Surrogate-model predictions

crystal, functional, remark, work of separation [J/m²]
V₃B₄ (110) (Immm) on a ThOSe (001) (P4/nmm) substrate, surrogate r²SCAN+rVV10, this method failed a lab check: work of separation, 1.07